Estimates, from a fitted model

Columns: ML-estimated band gap [eV]; ML-estimated thermal conductivity [W m⁻¹ K⁻¹]; ML-estimated Young's modulus E [GPa]
Ir0.6Sn0.4O2 is 1.13, 32.7, 247
SMo₂O₃ is 1.72, 17.3, 197
InBi₀.₀₃P₀.₉₇ is 1.20, 21.0, 82
Hf₄FeZnO₈ is 2.58, 2.78, 206
RbTl2SeS6 is 2.06, 0.55, 25.5
RhPr₃O₇ is 0.73, 2.47, 157
Ba₀.₄Sr₀.₆ZrO₃ is 5.16, 3.64, 228
Ag2Mo0.75W0.25O4 is 3.23, 0.76, 31.7
In₂Zn₂Se₅ is 1.98, 2.01, 50
YAl7O12 [P-1] is 7.47, 6.2, 307
Ho0.9Ca0.1MnO3 is 1.41, 2.83, 191
Bi₀.₃Sb₁.₇Se₂.₇₃S₀.₂₇ [Pnma, No. 62] is 1.04, 0.63, 37.3
V2ZnTe2O10 [P-1] is 2.48, 1.50, 92
CaScFeO4 is 2.25, 4.95, 194
Sm₂FeS₄ is 1.11, 1.42, 89
Mg2O0.15S0.85Se is 4.26, 2.48, 101
Rb₀.₈K₀.₂Br is 6.79, 1.65, 17.3
BiOCl₀.₄₁I₀.₅₉ is 1.91, 0.94, 58
Mn₂I₆O₁₁ is 2.42, 1.83, 52
KBi₃SiO₇ is 3.22, 1.10, 80
Bi₂SO₆ is 3.32, 1.49, 95
ZnSc₂S₃.₇₃Se₀.₂₇ is 2.02, 3.03, 88
CrCu2Bi2SeO11 is 1.99, 1.41, 64
Ge₀.₄Mo₀.₆Se₂ [P6₃/mmc, No. 194] is 1.15, 6.5, 62